Approximate values: calculated results with some random noise added.

Based on approximate r2SCAN+rVV10 with HSE06 band edges, the conduction offset (film less substrate) for Li2PdO2(001) (Immm) on InSbS3(001) (Pnma) is estimated at about 1.29 eV.
The approximate HSE06 hybrid DFT transition level below conduction band (+2/+1) for a Li dopant on a Ga site paired with a Be dopant on a Ga site in monoclinic Ga2O3 (remark: the host may rearrange around Be_Ga–Li_Ga(+2); the host may rearrange around Be_Ga–Li_Ga(+1)) is 3.31 eV.
As for diffusion of Sc-site Zn via Sc vacancies in cubic Sc2O3 (Ia-3, cubic, bixbyite, q=-4) (remark: The guest and the vacancy have formal charges of one sign, so they may repel, and be kept together only by the definition), the top of the highest hop in which the guest moves with approximate r2SCAN meta-GGA comes out at about 1.19 eV.
Approximate HSE06 hybrid DFT puts the binding energy (positive if they attract) (between neutral defects) for the C self-interstitial paired with a P dopant on a Si site in 4H-SiC at about 2.29 eV.
For the binding energy (positive if they attract) (between neutral defects) for the H interstitial paired with a vacant Si site in 3C-SiC (remark: v_Si–H_i can rearrange into a lower defect; v_Si can rearrange into a lower defect), the approximate HSE06 hybrid DFT value is about 4.74 eV.
Approximate HSE06 hybrid DFT | the H interstitial paired with a Ca dopant on an Al site in AlN | binding energy (positive if they attract) (Fermi level at the valence band's top) | 0.4 eV
As for Zn solute in W at 750 K, the segregation energy at the deepest site with approximate r2SCAN meta-GGA comes out at about -1.42 eV.
For a vacant Al site paired with a C dopant on a N site in AlN (remark: C_N–v_Al(+5) can rearrange into a lower defect; C_N–v_Al(+5) may not be converged; C_N–v_Al can rearrange into a lower defect; C_N(+4) may not be converged; v_Al can rearrange into a lower defect), approximate PBE0 gives the binding energy (positive if they attract) (C_N(+4) + v_Al(+1) → C_N–v_Al(+5)) as 6.60 eV.
We consider diffusion of Si-site Sb via Si vacancies in hexagonal SiC (P6_3mc, hexagonal, 4H, q=-2, unpaired electrons: 1), for which the approximate r2SCAN meta-GGA top of the highest hop in which the guest moves is 1.2 eV.
The predicted top of the highest hop in which the guest moves for diffusion of Ge-site Ta via Ge vacancies in tetragonal GeO2 (P4_2/mnm, tetragonal, rutile, q=-3), using approximate HSE06 hybrid DFT, is about 3.61 eV.
In this work, the migration barrier (in all three dimensions) for Au hopping between interstitial positions in cubic Y2O3 (Ia-3, cubic, bixbyite, q=+1) at the approximate HSE06 hybrid DFT level is about 0.60 eV.
The approximate r2SCAN meta-GGA result for the segregation energy (from the interior of AlAs) of F_i at the AlAs/GaAs(001) heterointerface (areal density 1.56 × 10¹⁴ cm⁻²) is -0.1 eV.
We consider Si(100) covered by PtZn (remark: this method failed its lab check), for which the approximate r2SCAN with HSE06 band edges hole barrier is about 0.9 eV.
In the approximate HSE06 hybrid DFT description of a vacant O site paired with a Ge dopant on a Zr site in monoclinic ZrO2, the binding energy (positive if they attract) (Ge_Zr(-2) + v_O(+2) → Ge_Zr–v_O(0)) is 1.99 eV.
In the case of the Ga-for-Si substitution at plane 4, site 1 (4-fold coordinated by Si) in a-Ti0.50Si0.50-on-Si contact sample 3, the segregation energy from the bulk from approximate HSE06+SOC is about -0.83 eV.
